# Predictions of a model fitted to DFT for possibly hypothetical materials (not simulated directly)

ML-r²SCAN run on a-Mg0.54Si0.46OxNy (N/(N+O) = 0.08) (remark: a learned potential made the glass) finished: ΔEf = -2.77 eV/atom
an ML model of a learned potential run on amorphous S66Y34 oxynitride with 27% N finished: mass density = 3.89 g/cm³